## triclinic H16O10Si10Sr (#2)
ML-r²SCAN+U+rVV10 and HSE06 results
highest polar longitudinal frequency: 2578 cm-1

## BiH16C23IO3 (P21/c)
ML-r²SCAN and r²SCAN+rVV10 results
highest polar longitudinal frequency: 3225 cm-1

## tetragonal GaGeHgO4 (#82)
ML-r2SCAN results
highest polar longitudinal frequency: 845 cm-1

## hexagonal Ca3GaNa3Sb4 (#186)
ML-r²SCAN and r²SCAN+rVV10 results
highest polar longitudinal frequency: 236 cm-1

## monoclinic CoMnO6Sm2 (#14)
ML-r²SCAN and HSE06 results
highest polar longitudinal frequency: 670 cm-1

## orthorhombic MnNa2S4Sn (#20)
ML-r²SCAN and HSE06 results
highest polar longitudinal frequency: 372 cm-1

## trigonal O14P2Pb3TeZn3 (#150)
ML-r2SCAN results
highest polar longitudinal frequency: 1097 cm-1

## orthorhombic Al2Ca2O9Sn2 (#60)
ML-r2SCAN results
highest polar longitudinal frequency: 875 cm-1

## monoclinic FO12Sb3Sr5 (#4)
ML-r²SCAN+U and HSE06 results
highest polar longitudinal frequency: 790 cm-1

## monoclinic Hg2I8PdRb2 (#12)
ML-r²SCAN and r²SCAN+rVV10 results
highest polar longitudinal frequency: 207 cm-1

## orthorhombic cesium tetrachlorocuprate(II) (#64)
ML-r²SCAN+rVV10 and HSE06 results
highest polar longitudinal frequency: 303 cm-1

## triclinic Co3Gd2H6O3 (#2)
ML-r2SCAN results
highest polar longitudinal frequency: 2254 cm-1

## orthorhombic Cu8Li7RbS21TeZr7 (#63)
ML-r2SCAN results
highest polar longitudinal frequency: 433 cm-1

## LiLaF4 (I41/a)
ML-r²SCAN and HSE06 results
highest polar longitudinal frequency: 556 cm-1

## triclinic Br10CdSc6 (#2)
ML-r²SCAN+rVV10 and HSE06 results
highest polar longitudinal frequency: 285 cm-1

## trigonal MgSeTe2Zn2 (#156)
ML-r²SCAN+rVV10 and r²SCAN results
highest polar longitudinal frequency: 312 cm-1

## orthorhombic CoK3O2 (#62)
ML-r²SCAN and HSE06 results
highest polar longitudinal frequency: 756 cm-1

## orthorhombic F5Rb2Y (#62)
ML-r2SCAN results
highest polar longitudinal frequency: 464 cm-1

## monoclinic GdS24Sc15 (#5)
ML-r²SCAN and HSE06 results
highest polar longitudinal frequency: 405 cm-1

## Ba3YC2O8 (P1)
ML-r²SCAN+U and HSE06 results
highest polar longitudinal frequency: 1517 cm-1

## tetragonal Al2NP (#122)
ML-r2SCAN results
highest polar longitudinal frequency: 720 cm-1

## hexagonal Po2Te2VW (#187)
ML-r²SCAN+U+rVV10 and HSE06 results
highest polar longitudinal frequency: 273 cm-1

## trigonal Br6MnTc (#162)
ML-r²SCAN+rVV10 and HSE06 results
highest polar longitudinal frequency: 273 cm-1

## orthorhombic AsCa2MgSb (#36)
ML-r²SCAN and r²SCAN+rVV10 results
highest polar longitudinal frequency: 311 cm-1